formula; symmetry; functional; remark; result
ordered Ta₁.₅Nb₀.₅GaB; #156; ML-DFT (r2SCAN); -; plasma energy in r2SCAN 3.70 eV
MgS–AlGaAs (56.25% Al) heterointerface, pseudomorphic on Zn₀.₁₈₇₅Mg₀.₈₁₂₅S(001); -; ML-HSE06+SOC; this method failed a lab check; electron barrier from the first layer into the second -0.10 eV